Surrogate-model predictions

Task: estimate the estimated r2SCAN+rVV10 result for CuPN2(110) (I-42d)/RbLaO2(0001) (R-3m).
Answer: W_sep 0.51 J/m2

Q: What does estimated r2SCAN+rVV10 give for ZrAl3(101) (I4/mmm)/RhTe(10-10) (P63/mmc)?
A: The W_sep is 2.25 J/m2.

Task: estimate the estimated r2SCAN+rVV10 result for LiC(101) (Immm)/Bi2O2Se(101) (I4/mmm).
Answer: W_sep 0.56 J/m2

Q: What does estimated r2SCAN+rVV10 give for Tb(0001) (P63/mmc)/AlN(10-10) (P63mc) (remark: this method failed a lab check: work of separation)?
A: The W_sep is 2.53 J/m2.